Compound & Space group & System & Method & Remark & VBM depth below vacuum [eV] \\
\hline
TcSbO2F8 & P21/c, No. 14 & (100) facet, from the bulk band edges & ML-r2SCAN+rVV10 & - & 10.30 \\
BaSnSb2S6 & Pmn21, No. 31 & (110) facet, from the bulk band edges & ML-r2SCAN+rVV10 & - & 5.44 \\
Nd2Pd2O7 & Fd-3m, No. 227 & (100) facet, from the bulk band edges & ML-HSE06 & 4f levels left out & 4.99 \\
Al21Ag7Ge2Te17As14 & P-4m2, No. 115 & (114) facet, from the bulk band edges & ML-r²SCAN & - & 4.86 \\